Estimated by a model fitted to DFT

rutile titanium(IV) oxide in P4_2/mnm, titanium-site molybdenum neighboring interstitial vanadium / ML-HSE / E_bind ((Mo_{Ti}–vanadium_{i})[2+] formed from Mo_{Ti}[+] + vanadium_{i}[+], energy released on pairing) 0.28 eV
theta-Al2O3, As_O-Ti_Al complex / ML-predicted HSE06 / reaction energy gain for As_O(-1) + Ti_Al(-1) → As_O–Ti_Al(-2) -0.07 eV
wurtzite ZnO, complex of La substituting for Zn and a N_i interstitial / ML-predicted HSE06 / binding energy (positive if they attract) (La_Zn(+1) + N_i(+1) → La_Zn–N_i(+2)) -0.46 eV
monoclinic ZrO2, In_Zr-Ti_Zr pair / ML-predicted HSE06 / neutral complex dissociation energy 0.22 eV